These calculated values have been blurred a little, so none is exact

Compound; Symmetry; Case; Method; Remark; Result
BN; F-43m; S on N's site next to Si on B's site; approximate hybrid DFT (HSE06); -; trap level Et − Ev (+2/+1) 4.08 eV
ferroelectric orthorhombic HfO2; -; H_i-Mg_Hf complex; approximate hybrid DFT (HSE06); "the host may rearrange around Mg_Hf–H_i(+2); a lower state of Mg_Hf–H_i(+2) may be missing; the host may rearrange around Mg_Hf–H_i(+1)"; trap level Et − Ev (+2/+1) 0.05 eV
cubic C; Fd-3m; N_C; approximate hybrid DFT (HSE06); -; trap level Et − Ev (0/−1) 4.81 eV
theta-Al2O3; C2/m; Ga on Al's site; approximate hybrid DFT (HSE06); at or just beyond a band edge in HSE06; trap level Et − Ev (0/−1) 6.62 eV
wurtzite AlN; P63mc; Hf on Al's site next to O on N's site; approximate hybrid DFT (HSE06); -; trap level Et − Ev (+2/+1) 4.51 eV
monoclinic ZrO2; P2_1/c; O_i-Si_Zr complex; approximate hybrid DFT (HSE06); -; trap level Et − Ev (0/−2) 2.93 eV
monoclinic HfZrO4; Pc; La_Hf-Al_Hf complex, ordered alloy structure; approximate hybrid DFT (HSE06); "the host may rearrange around Al_Hf–La_Hf(+1); the host may rearrange around Al_Hf–La_Hf(0)"; trap level Et − Ev (+1/0) 0.08 eV
A-La2O3; -; Y_La-Sr_La complex; approximate hybrid DFT (HSE06); the host may rearrange around Sr_La–Y_La(+1); trap level Et − Ev (+1/0) 0.5 eV
beta-Si3N4; P6_3/m; Ti_Si-C_N complex; approximate hybrid DFT (HSE06); -; trap level Et − Ev (0/−1) 1.67 eV